Machine-learning estimates, not calculations

Li₃N(112̄0)/Bi₂O₂Se(101) stack; estimated r2SCAN+rVV10; work of separation 1.81 J/m²
Hf₂Ge(101)/Tb(0001) stack; estimated r2SCAN+rVV10; work of separation 3.01 J/m²
InP(100)/Cu₃TaSe₄(100) stack; estimated r2SCAN+rVV10; work of separation 0.93 J/m²
Al(111)/ZnO(101̄0) (wurtzite type) interface; estimated r2SCAN+rVV10 (remark: this method failed a lab check: a work of adhesion's change between two substrates); work of separation 1.6 J/m²
Pm-3m SrHg(110) on Fm-3m Li2Te(111); estimated r2SCAN+rVV10 (remark: this method failed a lab check: work of separation); work of separation 0.6 J/m²
BaPd(010)/TaB₂(0001) stack; estimated r2SCAN+rVV10; work of separation 1.87 J/m²
HoTe(100)/V₂AlC(0001) stack; estimated r2SCAN+rVV10; work of separation 2.35 J/m²
Ce(111) on B-ended ScB2(0001) (aluminium diboride structure); estimated r2SCAN+rVV10 (remark: this method has passed no lab check, and failed one on pairs that react); work of separation 5.7 J/m²